crystal; space group; case; functional; remark; result
Ga2TeS4; I4/m; F on S's site, in the growth that favours it most; ML-r²SCAN+rVV10 with HSE06 band edges; further charges may be stable; formation energy with Fermi level in mid gap 1.52 eV
Tl₂MoO₄; C2, monoclinic; Hᵢ center; an ML model of the study of a defect (r²SCAN, against HSE06's band edges); further charges may be stable; defect's formation energy in mid-gap, under the growth that favours it 0.78 eV
Ca₂SiO₄; Pnma, orthorhombic; Al_Si center, in the growth environment that most promotes this defect; ML-r²SCAN with HSE06 band edges; further charges may be stable; formation energy with Fermi level in mid gap 0.04 eV
BeSe; F4̄3m, cubic; As_Se center; an ML model of the study of a defect (r²SCAN+rVV10, against HSE06's band edges, with one trapped carrier's self-interaction removed); further charges may be stable; defect's formation energy in mid-gap, under the growth that favours it 0.47 eV